LaPt5/Si (100) interface by ML-r²SCAN with HSE06 band edges (remark: this method failed a lab check) => φ_Bn 0.62 eV
amorphous SiO2/HfO2 interface modified by a layer of uranium oxide by ML-DFT (r2SCAN) (remark: a learned potential made the glass; this method failed a lab check; the HfO2 is largely crystalline) => threshold voltage shift -0.257 V
monoclinic Co3Zn2Ge (001) (space group C2/m) by ML-DFT (r2SCAN) => surface energy 1.51 J m⁻²
monoclinic NaSbS2 (space group C2/c), vacant sodium site by ML-hybrid DFT (HSE06) (remark: further charges may be stable) => charge-state transition level (0/−) referenced to the VBM 0.00 eV
NaBi(SO4)2 (space group P21/m), neutral Na vacancy, Na-rich by ML-DFT (r2SCAN) => E_f 5.82 eV
cubic MgY2S4 (space group Fd-3m), interstitial yttrium by ML-DD-RSH-CAM (remark: further charges may be stable) => charge-state transition level (+/0) referenced to the VBM 3.44 eV
amorphous 44.7SiO2·34.6MgO·11.7B2O3·8.9TiO2 by ML-r²SCAN with HSE06's shift (remark: a learned potential made the glass; this method failed a lab check) => predicted band gap energy by the Tauc method 4.56 eV
I4/mmm SnF4 (001) covered by P6_3/mmc RhTe (10-10) by ML-r²SCAN+rVV10 with HSE06 band edges (remark: this method failed a lab check) => φ_Bn 0.01 eV
YC2/GaAs (100) interface by ML-r²SCAN with HSE06 band edges (remark: this method failed a lab check) => φ_Bn 0.41 eV
hexagonal Dy2TlC (space group P6_3/mmc) by ML-DFT (r2SCAN) => r2SCAN plasma frequency 3.61 eV
orthorhombic InVO4, interstitial oxygen by ML-r²SCAN with HSE06 band edges (remark: further charges may be stable) => charge-state transition level (+/0) referenced to the VBM 1.69 eV
monolayer BiOBr in contact with NiTe2 by ML-r²SCAN+rVV10 with HSE06 band edges (remark: this method failed a lab check) => φ_Bn -0.15 eV